Estimates, from a fitted model

For each compound: ML-estimated linear thermal expansivity [×10⁻⁶ K⁻¹]; ML-estimated shear modulus [gigapascals]
orthorhombic Nb2W3O11 (P21212, No. 18) 5.0 100
Ho2Ti2Si3O13 4.6 78
SiZn2 14 51
Mn3Fe2(SiSe4)3 11 20
MnNi1.52Fe0.48S4 13 38
RbFeMo2Se8 20 11
Ni0.6Co2.4S2 13 56
Hf3SiC2 7.7 130
Rb3Na(WO4)2 (P-3m1) 30 16
NdIr13 5.9 150
Hf3.8Zr0.2TaO4.7 6.9 110
Fe1.5Mn0.5N0.65C0.27 12 80
Mg2As0.3P1.7O7 7.8 62
Sr3NbHN3 13 40
Nb2.8Ga1.2 8 80
MnSiO4 6.9 65